Estimated by a model fitted to DFT

Compound, Symmetry, Case, Functional, Remark, Result
2H-MoS2, P63/mmc, "B on Mo's site next to interstitial vanadium (V, which isn't a vacancy)", ML-HSE06, -, binding energy (positive if they attract) (Fermi level at the valence band's top) 1.87 eV
hexagonal GeO2, -, Br_O-Si_Ge pair, ML-predicted HSE06, -, binding energy (positive if they attract) (Br_O(+1) + Si_Ge(0) → Br_O–Si_Ge(+1)) -0.15 eV
HfO2, Pca21, Y_Hf-O_i pair, surrogate HSE06, -, binding energy of the pair in charge state -3 0.12 eV
zinc-blende ZnS, -, Li-on-Zn substitution and Ge on the Zn sublattice side by side, estimated HSE06, -, binding energy for E_F pinned at the valence band's top 0.95 eV
C, Fd-3m, "Mn substituting C and migrating via a C vacancy carrying total charge +2, diamond-cubic", ML-r2SCAN, -, migration barrier 7.64 eV
corundum (Al2O3), -, one N atom in place of a host O atom directly beside a single Se atom replacing O, surrogate HSE06, shallow levels aren't counted, +3/+2 ionization level above the VBM 1.05 eV
4H-silicon carbide, -, Ti substituting for Si adjacent to vanadium substituting for Si, ML-predicted DFT-HSE06, -, "binding energy Eb for n-type limit, EF = Ec (positive if bound) 0.06 eV"
zinc-blende ZnSe, -, Mn at an interstitial site with the Na_Zn substitutional defect as its nearest neighbour, estimated HSE06, shallow levels aren't counted, depth of the 0/-1 level below the CBM 0.08 eV
cubic GaAs, -, Li_i defect adjacent to substitutional S on the As site, ML-predicted HSE06, -, binding energy (positive if they attract) (Fermi level at the conduction band's bottom) -0.03 eV
germanium, -, nearest-neighbor pair of interstitial H and La on the Ge site, estimated HSE06, -, binding energy for E_F pinned at the valence band's top 0.69 eV
HfZrO4, Pc, "Zn_Zr-Na_i complex, an ordered alloy", ML-estimated HSE06, -, binding energy (positive if they attract) (between neutral defects) 5.16 eV
rutile SnO2, -, Co_i-Fe_i complex, estimated HSE06, -, binding energy (positive if they attract) (between neutral defects) 0.32 eV
w-AlN, -, Sn on Al's site next to Y on Al's site, ML-predicted HSE06, -, reaction energy gain for Sn_Al(+1) + Y_Al(0) → Sn_Al–Y_Al(+1) -0.02 eV
litharge-type SnO, -, nearest-neighbour configuration of a single Y atom replacing Sn and Sc substituting for Sn, estimated HSE06, -, binding energy in the neutral charge state 0.93 eV
monoclinic ZrO2, -, Y replacing a Zr atom beside a Mn_Zr substitution, estimated HSE06, shallow levels aren't counted, ε(+1/0) above the valence band maximum 0.76 eV
wurtzite GaN, -, one K atom in an interstitial position next to the V_N defect, estimated HSE06, shallow levels aren't counted, transition level above valence band (+2/+1) 2.35 eV